Formula	Space group	Case	Functional	Remark	Result
Na3Pd2AuSe4	Cm	P on Se's site, in the growth that favours it most	ML-r2SCAN+rVV10 with HSE06 band edges	further charges may be stable	E_form (EF at midgap) 1.67 eV
Be2SiON2	I-4m2, tetragonal	C atom occupying a N lattice site	ML-DD-RSH-CAM	further charges may be stable	acceptor ionization energy (-/0) 2.99 eV
β-AlGaO3/β-AlIn0.25Ga0.75O3 on β-In0.25Ga1.75O3(001)	-	-	an ML model of a dielectric-dependent hybrid + SOC	this method failed a lab check	Ev(β-AlGaO3) - Ev(β-AlIn0.25Ga0.75O3) 0.06 eV
Ni-Co-Sc glass (17 at.% Co and 17 at.% Sc, balance Ni)	-	-	ML-r²SCAN	a learned potential made the glass	mass density 7.60 g/cm3
fcc Cu(100)/tetragonal BaSe3(001)	-	-	ML-r2SCAN+rVV10 with HSE06 band edges	this method failed a lab check	n-type Schottky barrier 0.60 eV
Ca4Y2Zr2Bi4S17	Pca2_1, orthorhombic	-	ML-r²SCAN	-	electronic contribution to the dielectric constant from r2SCAN 7.97
Ba3Al12S20	Pmn2_1, orthorhombic	-	ML-r²SCAN	-	CBM effective mass 1.26 m_0
LaPuScFeHg2O12	P-4m2, tetragonal	-	ML-r2SCAN+U	-	CBM effective mass 8.1 m_0
amorphous Ta80La20 oxide	-	-	an ML model of a learned potential	-	mass density 6.09 g/cm3
Zn5TeSe4	P3m1, trigonal	-	ML-r²SCAN	-	bulk modulus B0 61 GPa
Sr2CdSe3	Pnma, orthorhombic	-	ML-r2SCAN+rVV10	-	hole effective mass mh* 1.07 m_0
P63/mmc InGaO3(0001) on I-42d CuGaSe2(101)	-	-	ML-r2SCAN+rVV10 with HSE06 band edges	-	Ev(InGaO3) - Ev(CuGaSe2) -2.93 eV
BaNiWO6	P21/c	-	ML-r2SCAN+U	-	CBM effective mass 6.6 m_0
hexagonal Nb2AlC(10-10)/orthorhombic MgTi2O5(001)	-	-	ML-r2SCAN+rVV10 with HSE06 band edges	this method failed a lab check	n-type Schottky barrier 0.55 eV
Ca2YCsF8	P4/mmm, tetragonal	(101) facet	ML-r²SCAN	-	ionization potential 7.86 eV
Be3GePN5	C2, monoclinic	-	ML-r²SCAN	-	estimated band gap Eg 4.22 eV
Te-Ge-Se-Sb glass (31 at.% Ge, 20 at.% Se and 15 at.% Sb, balance Te)	-	-	ML-r²SCAN	a learned potential made the glass	dielectric constant κ (static) 30.5
CoB8	R-3m, rhombohedral	-	ML-r²SCAN	-	E_f 0.04 eV per atom
Ba8Ta7NbO20	Pmc21	-	ML-r²SCAN	-	E_f -2.94 eV per atom
tetragonal SnO2(100)/orthorhombic MgB7(001) heterojunction	-	-	ML-r2SCAN+rVV10 with HSE06 band edges	-	Ev(SnO2) - Ev(MgB7) -2.58 eV
CaS2O6	R3, rhombohedral	-	ML-r2SCAN+rVV10	-	CBM effective mass 1.25 m_0
scandium in aluminum at 500 K	-	-	ML-r²SCAN	-	segregation free energy at grain boundaries (ΔF_seg) -0.38 eV
LaB6(111)–Pd(111) interface	-	-	ML-r2SCAN+rVV10	this method failed a lab check	work of separation 3.05 J/m²
C4H6Cl4Cu4O4	P2_1/c, monoclinic	-	ML-r2SCAN+rVV10	-	CBM effective mass 13.6 m_0